Within ML-r2SCAN+U and PBEsol+U, SnSc4Se8 (F-43m) is found to have a high-frequency dielectric constant of 9.2.
Within ML-HSE06, orthorhombic SrBi2Nb2O9 is found to have a high-frequency dielectric constant of 5.04.